The numbers that follow are not calculations or measurements: all are machine-learned estimates of what the specified method would give. Some random noise has been added.

For diplatinum silicide on SiGe(100) with interstitial Zn at the interface (remark: an idealized interface), the surrogate DFT (r2SCAN) dopant segregation energy is -1.6 eV.
Surrogate DFT (r2SCAN) puts the segregation energy per dopant atom for the vanadium nitride/silicon(100) interface with Ti at an interstitial site (remark: an idealized interface) at -2.3 eV.
The surrogate DFT (r2SCAN) data give the segregation energy (minimum dopant energy over interface sites minus its energy within the semiconductor) for the Sc interstitial at the buried interface of palladium-covered silicon(100) (remark: an idealized interface) as -2.86 eV.
For the interfacial segregation energy for Sn at a site normally held by Si in the interfacial region of a-Zr0.6Tm0.4O1.54N0.17/silicon(100) (remark: an idealized interface; a learned potential made the glass), the surrogate DFT (r2SCAN) value is -0.4 eV.
Q: What is the surrogate DFT (r2SCAN) best-site segregation energy for S at an interstitial site at the buried interface of YGa-covered silicon(111) (remark: an idealized interface)? A: -5.0 eV.
Surrogate DFT (r2SCAN) segregation energy (best interface site versus semiconductor bulk, negative values favour pile-up) for interstitial Ru placed at the platinum silicide-on-SiGe(110) interface (remark: an idealized interface): -1.39 eV.
Checked the surrogate DFT (r2SCAN) interfacial segregation energy (energy at the preferred interface site, taking the semiconductor interior as zero) for an interface between scandium monosilicide (CrB type) and SiGe(100) containing the As_Si substitutional defect (remark: an idealized interface) and got -1.6 eV.
The short answer is that the surrogate DFT (r2SCAN) interface segregation energy for an extra N atom between lattice sites at the interface of silicon(110) with an overlayer of europium disilicide (ThSi2 type) (remark: an idealized interface) is -3.1 eV.
According to surrogate DFT (r2SCAN), the interfacial dopant segregation energy for a single S atom replacing Ge at the interface between niobium disilicide and germanium(110) (remark: an idealized interface) equals about -3.34 eV.
Our surrogate DFT (r2SCAN) estimate of the interface segregation energy (lowest-energy interface site minus semiconductor bulk site) for one Ni atom in an interstitial position at the silicon(100) face beneath a layer of HfRh (remark: an idealized interface) is -1.5 eV.
Note that the surrogate DFT (r2SCAN) interface segregation energy (referenced to the dopant inside the semiconductor, negative if the best interface site attracts it) for an extra W atom between lattice sites at an interface site in the scandium/germanium(111) stack (remark: an idealized interface) is -3.4 eV.
The short answer is that the surrogate DFT (r2SCAN) energy of segregation (dopant at the optimal interface site minus dopant in the semiconductor) for the S interstitial at the Hf4CuSi4 (relaxed from COD 7213544)/silicon(110) interface (remark: an idealized interface) is about -2.6 eV.
